Estimated by a model fitted to DFT

TiTc (110)/YbHg (110) interface by estimated r²SCAN+rVV10 → W_sep 2.69 J/m^2
Cd (0001)/PtSn2 (111) interface by estimated r²SCAN+rVV10 → W_sep 1 J/m^2
Co2Al9 (101)/WTe2 (001) interface by estimated r²SCAN+rVV10 → W_sep 1.12 J/m^2
LaRu2 (100)/ZrW2 (100) interface by estimated r²SCAN+rVV10 → W_sep 5.49 J/m^2